ML-DFT-r2SCAN gives tetragonal Mg2HfGe2 [P4/mbm] a ρ0 × λ of 22.1 ×10⁻¹⁶ Ω m². ML-DFT-r2SCAN gives hexagonal Mg3Rh2AgAl3 [P-62m] a ρ0 × λ of 14.5 ×10⁻¹⁶ Ω m².